Machine-learning estimates, not calculations

When a Sr–P defect pair (Sr$_{Hf}$–P$_{Hf}$) in o-hafnium oxide [#29] is calculated with surrogate HSE06, the pairing energy ((P$_{Hf}$-Sr$_{Hf}$)$^{5-}$ from P$_{Hf}^{3-}$ + Sr$_{Hf}^{2-}$, positive = bound) is -0.32 eV.